The following values are all machine-learning estimates of the named functional's results, rather than calculations or measurements. Some random noise has been added.

Estimated HSE06 | the Bᵢ–Nb_Si pair in zinc-blende SiGe (F4̄3m, #216, ordered alloy) | complex binding energy (neutral defects, positive means attraction) | 1.88 eV
With the estimated HSE06 functional, the attachment energy (one extra neutral interstitial joining a neutral cluster, positive if bound) for Ge containing the Cl_i defect attached to a vacancy with three B on neighbouring lattice sites works out to 4.4 eV.
Property: binding energy (positive if they attract) (between neutral defects); system: a Zn interstitial defect next to a Cd-on-Ge substitution in zinc-blende SiGe (ordered alloy structure); estimated HSE06 value: 1.64 eV.
The binding energy (positive if they attract) (between neutral defects) obtained with estimated HSE06 for Bi on Ge's site next to Ta on Ge's site in diamond-cubic Ge (Fd-3m) is 0.3 eV.
Applied to manganese at an interstitial site trapped by a vacant site bordered by four Sn in substitutional positions in diamond cubic silicon (remark: all defects neutral), estimated HSE06 gives the incremental interstitial binding energy as about 2.0 eV.
The overall cluster binding energy (all species neutral, positive when more stable than the fully separated parts) for the Sn2V complex in diamond cubic silicon, according to estimated HSE06, is 2.1 eV.
We consider diamond-cubic Ge (Fd-3m) containing an interstitial hafnium atom attached to the vacancy-dopant cluster Se4V, for which the estimated HSE06 neutral-interstitial binding energy is 2.2 eV.
We report the estimated HSE06 neutral-interstitial binding energy for the Ru_i defect bound to a vacancy decorated with two C on adjacent substitutional sites in Si as 3.67 eV.
The binding energy of the added interstitial for an interstitial nitrogen atom added to a dopant-vacancy complex of composition Sb4V in diamond cubic Si (Fd-3m) (remark: all defects neutral), according to estimated HSE06, is 0.58 eV.
Property: complex binding energy for neutral defects (> 0 is attractive); system: C on Ge's site next to S on Si's site in zinc-blende SiGe (F-43m, an ordered alloy); estimated HSE06 value: 0.85 eV.
Entry for the complex formed when the cobalt interstitial joins the dopant-decorated vacancy Ga2V in diamond-cubic Ge (Fd-3m, #227) (remark: all defects neutral): estimated HSE06 stepwise interstitial binding energy = 3.0 eV.
The sequential binding energy (energy with which the preformed neutral cluster holds one further neutral interstitial) that estimated HSE06 assigns to the defect in diamond-cubic Ge made by adding one fluorine atom in an interstitial position to a vacancy with one B on neighbouring lattice sites is 3.10 eV.
Entry for Sc on Si's site next to interstitial F in zinc-blende SiGe (F-43m, an ordered alloy): estimated HSE06 association energy for neutral defects (positive = bound) = about 1.8 eV.
Density functional theory with estimated HSE06 puts the capture energy (drop in energy on adding one neutral interstitial to the neutral cluster) for an interstitial nickel atom attached to a vacant site bordered by one P in substitutional positions in diamond-cubic Ge (Fd-3m) at 3.92 eV.
If you need the E_b (positive = bound) for neutral defects for a N interstitial defect neighboring a Ta interstitial defect in diamond cubic silicon (Fd-3m), estimated HSE06 gives about 1.8 eV.
